1. film of CuZn(110) on Al-terminated 211 MAX-structured V2AlC(0001): ML-r²SCAN+rVV10 (remark: this method failed a lab check) reversible work per unit area to separate the interface into two free surfaces 2.87 J/m²
2. Pd(001) on Si-ended V3Si(111) (A15 structure): ML-r²SCAN+rVV10 (remark: this method failed a lab check) reversible work per unit area to separate the interface into two free surfaces 4.65 J/m²